Values estimated by a neural network for materials that may not exist (not first-principles results)

* BaSrGa₂SnSe₇ (P1): ML-DFT-r2SCAN total (electronic + ionic) dielectric constant 13.5
* KLi₂BS₃ (Pnma): ML-DFT-r2SCAN total (electronic + ionic) dielectric constant 8.2
* GeP2 (Pbam): ML-r2SCAN and r2SCAN+rVV10 total (electronic + ionic) dielectric constant 10.8
* MgCoS₂ (I4̄2d): ML-DFT-r2SCAN total (electronic + ionic) dielectric constant 7.5